Values estimated by a neural network for known or invented materials (not simulated directly)

At the ML-r²SCAN+U level, a neutral O vacancy in K2Ca2Si2O7 [P-31m] (O-rich) shows a formation energy of 6.39 eV.

According to ML-r²SCAN with HSE06 band edges, a barium vacancy (V_{Ba}) in trigonal BaZn2S3 [P-3m1] (defect formation energy minimized over growth conditions) (remark: further charges may be stable) has a formation energy with Fermi level in mid gap of 0.08 eV.

At the ML-r²SCAN+rVV10 level, a-Ti37.7Sr2.4O24N35.9 (remark: a learned potential made the glass) shows a density of 4.23 g/cm³.

At the ML-r2SCAN level, triclinic K7CaF12 [P1] shows a bulk modulus of 28.5 GPa.